Estimated by a model fitted to DFT

1. tetragonal TiGa3(101) on HfO2(110) [Pca2_1]: ML-estimated r2SCAN+rVV10 (remark: this method failed a lab check: work of separation) work of separation 1.54 J/m²
2. Pb(001) on top of tetragonal zirconia-structured ZrO2(101): ML-estimated r2SCAN+rVV10 (remark: this method failed a lab check: a work of adhesion's change between two substrates) work of separation 0.41 J/m²
3. tetragonal Cu2WS4(001) on cubic SrO(100): ML-estimated r2SCAN+rVV10 work of separation 0.43 J/m²
4. cubic BeTe(110) on cubic NaI(110): ML-estimated r2SCAN+rVV10 work of separation 0.2 J/m²
5. cubic Ir2P(110) on monoclinic As2Te3(201): ML-estimated r2SCAN+rVV10 (remark: this method failed a lab check: work of separation) work of separation 1.57 J/m²
6. hexagonal ThNi2(10-10) on trigonal Ag2BaS2(10-11): ML-estimated r2SCAN+rVV10 (remark: this method failed a lab check: work of separation) work of separation 1.64 J/m²
7. P63/mmc C(0001) on P-3m1 Ge2Sb2Te5(0001): ML-estimated r2SCAN+rVV10 (remark: this method failed a lab check: work of separation) work of separation 0.31 J/m²
8. trigonal SrMg2As2(0001) on orthorhombic BaZnOS(010): ML-estimated r2SCAN+rVV10 work of separation 0.54 J/m²
9. Mg(0001) on top of AlPO4(10−12): ML-estimated r2SCAN+rVV10 (remark: this method failed a lab check: a work of adhesion's change between two substrates) work of separation 0.69 J/m²
10. cubic Co2MnGe(111) on tetragonal TlInTe2(110): ML-estimated r2SCAN+rVV10 (remark: this method failed a lab check: work of separation) work of separation 2.08 J/m²
11. P-3m1 Ta2C(0001) on Pm-3m Ni3Si(111): ML-estimated r2SCAN+rVV10 work of separation 5.32 J/m²
12. trigonal Sb2Te(0001) on rhombohedral Ti2O3(0001): ML-estimated r2SCAN+rVV10 work of separation 1.23 J/m²
13. hexagonal Ta2GaC(0001) on hexagonal Er(0001): ML-estimated r2SCAN+rVV10 work of separation 3.76 J/m²
14. tetragonal TiSb2(110) on cubic Na(110): ML-estimated r2SCAN+rVV10 work of separation 1.2 J/m²
15. I41md TaP(001) on Pm-3m LaMg(110): ML-estimated r2SCAN+rVV10 work of separation 3.57 J/m²
16. cubic LaTe(100) on cubic Nb3Au(100): ML-estimated r2SCAN+rVV10 work of separation 1.83 J/m²
17. I4/mcm Co2B(110) on Pm-3m YZn(100): ML-estimated r2SCAN+rVV10 work of separation 4.33 J/m²
18. Rh(001) on top of LiGaO2(010): ML-estimated r2SCAN+rVV10 (remark: this method failed a lab check: a work of adhesion's change between two substrates) work of separation 1.78 J/m²
19. tetragonal TaP(101) on tetragonal Mo3B2(201): ML-estimated r2SCAN+rVV10 work of separation 3.98 J/m²
20. SnSe(100) [Pnma] on trigonal MgO2H2(0001): ML-estimated r2SCAN+rVV10 work of separation 0.26 J/m²
21. rhombohedral Sb2Te3(0001) on trigonal Tm2O2S(0001): ML-estimated r2SCAN+rVV10 work of separation 0.31 J/m²
22. cubic ScPt3(110) on rhombohedral SrCN2(11-20): ML-estimated r2SCAN+rVV10 (remark: this method failed a lab check: work of separation) work of separation 1.24 J/m²
23. Pb(111) on RuO2(110) (rutile structure): ML-estimated r2SCAN+rVV10 (remark: this method has passed no lab check, and failed one on pairs that react) work of separation 1.37 J/m²
24. hexagonal Tm(10-10) on hexagonal Ti(0001): ML-estimated r2SCAN+rVV10 work of separation 3.01 J/m²
25. orthorhombic SrZrO3(001) on rhombohedral LiCoO2(10-14): ML-estimated r2SCAN+rVV10 work of separation 1.28 J/m²
26. trigonal ZrTe2(0001) on tetragonal AgAlSe2(110): ML-estimated r2SCAN+rVV10 (remark: this method failed a lab check: work of separation) work of separation 0.21 J/m²
27. Au(111) on top of TiC(001): ML-estimated r2SCAN+rVV10 (remark: this method has passed no lab check, and failed one on pairs that react) work of separation 1.82 J/m²
28. Pnnm CuSe2(010) on Cmcm Ta3N5(001): ML-estimated r2SCAN+rVV10 (remark: this method failed a lab check: work of separation) work of separation 0.92 J/m²
29. rhombohedral CaCO3(0001) on trigonal Sm2O2S(0001): ML-estimated r2SCAN+rVV10 work of separation 0.92 J/m²
30. Im-3m V(100) on I4/mcm Mo5Si3(110): ML-estimated r2SCAN+rVV10 work of separation 4.45 J/m²
31. rhombohedral HgIn(01-12) on cubic Rb2Se(111): ML-estimated r2SCAN+rVV10 (remark: this method failed a lab check: work of separation) work of separation 0.5 J/m²
32. tetragonal Zr3GeO8(101) on orthorhombic ScAlN2(100) [wurtzite (11-20)]: ML-estimated r2SCAN+rVV10 work of separation 2.06 J/m²